intermetallic LaRuIrNi<sub>2</sub> [Imm2, orthorhombic] / ML-DFT (r2SCAN) / Im ε<sub>inter</sub> at ħω = 1.5 eV 40.2
VAgZn2 [P4/mmm] / ML-DFT (r2SCAN) / Im ε<sub>inter</sub> at ħω = 1.5 eV 28.6
palladium oxide (PdO) [Pnma, orthorhombic] / ML-DFT (r2SCAN) / Im ε<sub>inter</sub> at ħω = 1.5 eV 13.3
Ti2MnV [Fm-3m] / ML-DFT (r2SCAN) / Im ε<sub>inter</sub> at ħω = 1.5 eV 19.6
intermetallic ScIn<sub>2</sub>Ga<sub>6</sub> [P6/mmm, hexagonal] / ML-DFT (r2SCAN) / Im ε<sub>inter</sub> at ħω = 1.5 eV 49.2
Gd<sub>2</sub>La<sub>6</sub>Mo<sub>4</sub>O<sub>5</sub>Sb<sub>3</sub> [P4/nmm, tetragonal] / ML-DFT (r2SCAN) / Im ε<sub>inter</sub> at ħω = 1.5 eV 11.2
Ca3AgAu3 [Imm2] / ML-DFT (r2SCAN) / Im ε<sub>inter</sub> at ħω = 1.5 eV 14.8
intermetallic Sr<sub>3</sub>Al<sub>8</sub> [Immm, orthorhombic] / ML-DFT (r2SCAN) / Im ε<sub>inter</sub> at ħω = 1.5 eV 20.5
calcium beryllium magnesium germanide (CaBeMg<sub>2</sub>Ge<sub>2</sub>) [P4mm, tetragonal] / ML-DFT (r2SCAN) / Im ε<sub>inter</sub> at ħω = 1.5 eV 5.70
Ir<sub>3</sub>Mn<sub>3</sub>Pt<sub>3</sub>Ti<sub>4</sub>Zr<sub>3</sub> [P4mm, tetragonal] / ML-DFT (r2SCAN) / Im ε<sub>inter</sub> at ħω = 1.5 eV 29.0
As<sub>5</sub>Sn<sub>2</sub>Sr [Immm, orthorhombic] / ML-DFT (r2SCAN) / Im ε<sub>inter</sub> at ħω = 1.5 eV 12.8
strontium tantalum iridium phosphide (Sr<sub>2</sub>TaIr<sub>7</sub>P<sub>3</sub>) [I-4m2, tetragonal] / ML-DFT (r2SCAN) / Im ε<sub>inter</sub> at ħω = 1.5 eV 25.4